Surrogate-model predictions

According to estimated HSE06, N on O's site next to Sn on Hf's site in monoclinic HfO2 in P21/c (remark: shallow levels aren't counted) has a trap level E_t − E_v (-/3-) of 4.99 eV.

According to surrogate HSE06, S_N-Zr_Ga in GaN has a binding energy E_b ((S_N-Zr_Ga)^{2+} formed from S_N^{+} + Zr_Ga^{+}, positive if bound) of -0.73 eV.

At the surrogate HSE06 level, K_Al-Co_i in alpha-Al2O3 shows a binding energy E_b ((K_Al-Co_i)^{2+} formed from K_Al^{0} + Co_i^{2+}, positive if bound) of 1.55 eV.